Estimates from a network trained on simulations:

With ML-r²SCAN, we obtain for BiTi4Hf4 (I4/mmm, no. 139) an interband ε2 at 1 eV of 40.5.

Calculations on FeMoTa2 (Fm-3m, no. 225) with ML-r²SCAN yield an interband ε2 at 1 eV of 45.0.

With ML-r²SCAN, we obtain for Ni2EuGeP (P-1, no. 2) an interband ε2 at 1 eV of 30.6.

Calculations on AlHf2Ge3 (Amm2, no. 38) with ML-r²SCAN yield an interband ε2 at 1 eV of 27.8.

Calculations on Nb4GeS2P (P-6m2) with ML-r²SCAN yield an interband ε2 at 1 eV of 36.2.

Calculations on Mo4NiGa14La10 (P-62m, no. 189) with ML-r²SCAN yield an interband ε2 at 1 eV of 39.0.

With ML-r²SCAN, we obtain for Ru5C2P (I4/mcm, no. 140) an interband ε2 at 1 eV of 42.2.

With ML-r²SCAN, we obtain for PdMn5Cu6 (P2/m) an interband ε2 at 1 eV of 30.4.

With ML-r²SCAN, we obtain for ZnCd3Au (P2/m) an interband ε2 at 1 eV of 53.2.

With ML-r²SCAN, we obtain for AuPd3Ir6Ca2 (P6/mmm, no. 191) an interband ε2 at 1 eV of 51.3.

Calculations on RuSc2SiC (P2_1/m, no. 11) with ML-r²SCAN yield an interband ε2 at 1 eV of 24.3.

With ML-r²SCAN, we obtain for Y2Au5Ca2 (P4/mmm, no. 123) an interband ε2 at 1 eV of 28.3.

With ML-r²SCAN, we obtain for RhPd8Sn16Ni3 (R-3m, no. 166) an interband ε2 at 1 eV of 31.8.

Calculations on Ni3YCa2 (Cmmm, no. 65) with ML-r²SCAN yield an interband ε2 at 1 eV of 30.6.

Calculations on TbGa2Ge2Rh (I4_1/amd, no. 141) with ML-r²SCAN yield an interband ε2 at 1 eV of 31.4.

With ML-r²SCAN, we obtain for Ag2TeRhSe (P4, no. 75) an interband ε2 at 1 eV of 12.6.

With ML-r²SCAN, we obtain for Y5Ga2Fe5Sb6 (P-62m) an interband ε2 at 1 eV of 23.3.

Calculations on Zn2Ir5SiB2 (P4/mbm, no. 127) with ML-r²SCAN yield an interband ε2 at 1 eV of 22.0.

With ML-r²SCAN, we obtain for ordered Nb3Ga0.5In0.5 (Pm-3, no. 200) an interband ε2 at 1 eV of 37.2.

With ML-r²SCAN, we obtain for Rh3Zn2Co2 (R-3m) an interband ε2 at 1 eV of 44.4.

Calculations on Cr8Ta (I4/mmm, no. 139) with ML-r²SCAN yield an interband ε2 at 1 eV of 19.4.

Calculations on MgPtIn (F-43m) with ML-r²SCAN yield an interband ε2 at 1 eV of 29.0.

Calculations on Au7NiCa2 (R-3m, no. 166) with ML-r²SCAN yield an interband ε2 at 1 eV of 35.2.

With ML-r²SCAN+rVV10, we obtain for La4LiAgTl2 (I-4, no. 82) an interband ε2 at 1 eV of 39.1.

With ML-r²SCAN, we obtain for PtRuNbMg (Cm, no. 8) an interband ε2 at 1 eV of 28.4.

With ML-r²SCAN, we obtain for La3Sc3SnSb2S3 (R3) an interband ε2 at 1 eV of 11.5.

Calculations on NbPdGa (Pnma) with ML-r²SCAN yield an interband ε2 at 1 eV of 41.5.

With ML-r²SCAN, we obtain for CdNi3Y2Ge4 (P1, no. 1) an interband ε2 at 1 eV of 23.6.

With ML-r²SCAN, we obtain for Ga5Pa2Y3La10 (Cmcm, no. 63) an interband ε2 at 1 eV of 47.2.

Calculations on GdScTa4WC6 (P-43n) with ML-r²SCAN yield an interband ε2 at 1 eV of 33.4.

With ML-r²SCAN, we obtain for SInGa (Pnma, no. 62) an interband ε2 at 1 eV of 17.7.

With ML-r²SCAN, we obtain for Co2Cu2NiPt9 (P1) an interband ε2 at 1 eV of 68.